Rough figures, taken from calculations and perturbed at random

o-HfO2 [Pca21], 1NN complex of one Mg atom in place of a host Hf atom with a single Sc atom replacing Hf / approximate HSE06 / -1/-3 level relative to the VBM 1.45 eV
diamond cubic Si, Pt on Si's site next to Se on Si's site / approximate HSE06 / binding energy (positive if they attract) (between neutral defects) 2.15 eV